Surrogate-model predictions for materials that may not exist.

At the ML-r²SCAN with hybrid band edges level, Y₀.₅Ga₀.₅O₁.₂₉N₀.₁₄/3C-SiC (remark: a learned potential made the glass; this method failed a lab check) shows a conduction band offset (barrier for electrons) of 1.60 eV.